SrCrF₆ (space group R-3, #148) by ML-r²SCAN+U => estimated bandgap energy 1.09 eV